Values estimated by a neural network for real and hypothetical materials (not simulated directly).

* Mn4V6Zn2RuO21 (space group Amm2, #38), at 300 K: ML-r²SCAN+U phonon thermal diffusivity Dph 1.36 mm²/s
* SrIrAuSn2 (space group P4/nmm, #129): ML-r2SCAN imaginary part of the interband dielectric function at 2 eV 12.7
* Ga3Si4Sn8Au (space group P-6m2): ML-r2SCAN longitudinal wave speed cL 4.00 km/s
* VLiRuSb2 (space group C2/m, #12): ML-r²SCAN+rVV10 maximum local magnetic moment 1.77 μB
* CuAsO2 (space group P-4m2, #115): ML-r2SCAN mh* (ab plane) 1.97 m₀
* P-3m1 MgBr2(0001) on Fd-3m MgAl2O4(111): ML-r²SCAN+rVV10 with HSE06 band edges CBO (MgBr2 relative to MgAl2O4) -4.07 eV
* Ti5Al3N (space group P63/mcm): ML-r2SCAN total solar absorptance of an opaque surface 44.8 %
* Y4SbS2 (space group C2/m, #12): ML-r2SCAN ρλ along the worst axis 53 ×10⁻¹⁶ Ω m²
* ordered Sb2Se2.25S0.75 (space group P-1, #2), substitutional Hf impurity at the Sb site: ML-r²SCAN+rVV10, against HSE06's band edges distance of the deepest charge transition level from the closer band edge 0.392 eV
* K6ZnCu2Ni3F26 (space group Cm, #8): ML-r²SCANh energy by which FM order is favored over the best competing order -3 meV per magnetic atom
* CoPd2ZrBa6 (space group P-1): ML-r²SCAN+U energy by which FM order is favored over the best competing order -7 meV per magnetic atom
* SiB3 (silicon triboride) (space group Imma, #74), (010) slab: ML-r2SCAN directionally averaged tensile surface stress 0.92 N/m
* FeSO2F (space group P1, #1): ML-r²SCAN+U+rVV10 volumetric mass density 3.51 g/cm3
* Tl3CoH12OsO16 (space group P-1, #2): ML-r2SCAN θD 254 K
* InSiPS (space group R3m, #160): ML-r²SCAN and PBEsol+U abs(dh) 3.63 pC/N
* Pr2ZnSn4 (space group Pnma): ML-PBEsol DOS at the Fermi level 0.319 per eV per atom